Calculated results with some random noise added

crystal	symmetry	system	functional	remark	result
monoclinic HfO₂	-	Hᵢ–Nᵢ complex	approximate HSE06 hybrid DFT	the host may rearrange around H_i–N_i(-4); H_i–N_i(-4) may not be converged; H_i–N_i can rearrange into a lower defect; N_i(-3) can rearrange into a lower defect; the host may rearrange around N_i(-3); N_i can rearrange into a lower defect	pair binding energy for Hᵢ⁻ + Nᵢ³⁻ -> (Hᵢ-Nᵢ)⁴⁻ (> 0 is attractive) -0.2 eV
HfO₄Zr	Pc	Sr_Hf–Y_Hf complex, ordered arrangement of the alloy atoms	approximate HSE06 hybrid DFT	the host may rearrange around Sr_Hf(+1)	pair binding energy for Sr_Hf⁺ + Y_Hf⁻ -> (Sr_Hf-Y_Hf)⁰ (> 0 is attractive) 0.54 eV
4H-CSi	-	C_Si–Sc_Si complex	approximate HSE06 hybrid DFT	-	pair binding energy for C_Si⁰ + Sc_Si⁻ -> (C_Si-Sc_Si)⁻ (> 0 is attractive) -0.31 eV
wurtzite BeO	P63mc	B on Be's site next to F on O's site	approximate HSE06 hybrid DFT	B_Be–F_O can rearrange into a lower defect	pair binding energy for B_Be⁺ + F_O⁺ -> (B_Be-F_O)²⁺ (> 0 is attractive) -0.83 eV